A fitted model's guesses for possibly hypothetical materials (not simulated directly):

Na2CeYS4 (10-1) (P2/m, No. 10) | ML-r2SCAN | surface energy 0.49 J/m2
AgCuCdSiSe4 (I-4, No. 82), In-for-Si substitution, in the growth that favours it most | ML-r²SCAN with HSE06 band edges (remark: further charges may be stable) | defect formation energy at mid-gap 0.61 eV
MgS0.5625Se0.4375/Al0.0625Ga0.9375As0.6875Sb0.3125 on In0.375Ga0.625As(001) | ML-HSE06 with spin–orbit coupling (remark: this method failed a lab check) | CBO (Al0.0625Ga0.9375As0.6875Sb0.3125 relative to MgS0.5625Se0.4375) -0.53 eV
niobium nitride (100)–monolayer zirconium disulfide interface | ML-r²SCAN+rVV10 | unrelaxed W_sep 1.72 J/m2
amorphous SiO2/HfO2 with an oxide layer of 75% Ac and 25% W | ML-r2SCAN (remark: a learned potential made the glass; this method failed a lab check; the HfO2 is largely crystalline) | gate threshold voltage shift -0.513 V
Rb4CaMnAg4Br12 (Imm2, No. 44) | ML-r²SCAN+rVV10 | electron band mass 0.35 m₀
KNiIO6 (P312, No. 149), at 300 K | ML-r2SCAN | isotope-pure lattice thermal conductivity (LTC) 9.5 W/m·K
RhGe2 (011) (Pnnm, No. 58) | ML-r2SCAN | vacuum work function 4.59 eV
CsLi2TaSe4 (Ama2, No. 40) | ML-r2SCAN | electron band mass 1.91 m₀
ZnCaO3 (P-1, No. 2) | ML-r²SCAN+U | compression modulus 93 GPa
TaGa5PdAu6 (P4mm), neutral Au vacancy, Au-rich | ML-r2SCAN | E_form 0.29 eV
platinum(111)–monolayer lead iodide interface | ML-r²SCAN+rVV10 | unrelaxed W_sep 0.57 J/m2
Cs10AlO5 (Pnnm, No. 58) | ML-r²SCAN+rVV10 | formation energy from the elements -1.40 eV/atom
Ta6VPd (Pm-3, No. 200) | ML-r2SCAN | plasma frequency 3.21 eV
Ba3SrSb2S9 (P-1) | ML-HSE06 | high-frequency dielectric constant 4.99
Cs5Nb2S4Cl9 (Immm, No. 71), Se-for-Cl substitution | ML-r²SCAN+rVV10 with HSE06 band edges (remark: further charges may be stable) | charge-state transition level (0/1−) referenced to the VBM 1.24 eV